According to ML-r2SCAN, Gd2W3O12 in R3 has a conduction-band effective mass of 4 m_e.
According to ML-r2SCAN+rVV10, CsKBaGeTe4 in I-42m has a conduction-band effective mass of 0.5 m_e.
According to ML-r2SCAN+rVV10, Cs2Pb2O3 in I213 has a conduction-band effective mass of 0.6 m_e.
At the ML-r2SCAN+rVV10 level, Ag23H6C32Br2N5O7 in P21 shows a conduction-band effective mass of 0.8 m_e.
At the ML-r2SCAN+rVV10 level, SrGa2Se2S2 in Fddd shows a conduction-band effective mass of 0.5 m_e.
At the ML-r2SCAN+U level, Lu2Cr2Bi4Se3S9 in P21/c shows a conduction-band effective mass of 1.1 m_e.
According to ML-HSE06 with spin-orbit coupling where it matters, over all directions, KGaGe in P63/mmc has a conduction-band effective mass of 0.24 m_e.
According to ML-r2SCAN+rVV10, CsNa2CuS2 in I4/mmm has a conduction-band effective mass of 0.5 m_e.
According to ML-r2SCAN, RbSc(CO3)2 in P212121 has a conduction-band effective mass of 3 m_e.
According to ML-r2SCAN+rVV10, C12H18Cl4N2 in P-1 has a conduction-band effective mass of 5 m_e.
At the ML-r2SCAN+rVV10 level, Y4Mn3ZnTe8S2 in P-4m2 shows a conduction-band effective mass of 0.4 m_e.
According to ML-r2SCAN, LiHoO2 in P21/c has a conduction-band effective mass of 0.5 m_e.
At the ML-r2SCAN level, CsV(PO4)2 in C2/m shows a conduction-band effective mass of 2.2 m_e.
At the ML-r2SCAN level, KRb2Bi3Cl3F9 in Pbca shows a conduction-band effective mass of 1.4 m_e.
At the ML-r2SCAN+rVV10 level, C3H12BiCl3N6S3 in Cc shows a conduction-band effective mass of 3 m_e.
According to ML-r2SCAN+rVV10, LiTlYBr5 in C2/c has a conduction-band effective mass of 1.4 m_e.